Learned estimates of DFT results for known or invented materials:

formula  functional  remark  n-type SBH [eV]
Pt7Cu/ZnO (0001) interface  ML-r²SCAN with HSE06 band edges  this method failed a lab check  1.01
Sc5Si3 on GaN(0001)  ML-r²SCAN with HSE06 band edges  this method failed a lab check  0.40
TaMoN/AlN (0001) interface  ML-r²SCAN with HSE06 band edges  this method failed a lab check  2.77
ZrGe2/O-terminated diamond (001) interface  ML-r²SCAN with HSE06 band edges  this method failed a lab check  3.33
VPt/ZnO (10-10) interface  ML-r²SCAN with HSE06 band edges  this method failed a lab check  -0.13
V3Pd/InP (001) interface  ML-r²SCAN with HSE06 band edges  this method failed a lab check  0.40
Y2Au/InAlAs2 (001) interface  ML-r²SCAN with HSE06 band edges  this method failed a lab check  0.13
Zr2Pd/O-terminated diamond (001) interface  ML-r²SCAN with HSE06 band edges  this method failed a lab check  3.11
Ni2P/AlGaSb2 (110) interface  ML-r²SCAN with HSE06 band edges  this method failed a lab check  0.42
MoN/c-BN (001) interface  ML-r²SCAN with HSE06 band edges  this method failed a lab check  3.89
Au3In/GaN (0001) interface  ML-r²SCAN with HSE06 band edges  this method failed a lab check  0.91
Pt2Si/ZnS (001) interface  ML-r²SCAN with HSE06 band edges  this method failed a lab check  1.63
NbZn3/BeTe (001) interface  ML-r²SCAN with HSE06 band edges  this method failed a lab check  1.92
Nb3In/AlGaN2 (000-1) interface  ML-r²SCAN with HSE06 band edges  this method failed a lab check  1.66
HfAl3 on β-Ga2O3(100)  ML-r²SCAN with HSE06 band edges  this method failed a lab check  0.00
MgAu/Ge (001) interface  ML-r²SCAN with HSE06 band edges  this method failed a lab check  0.55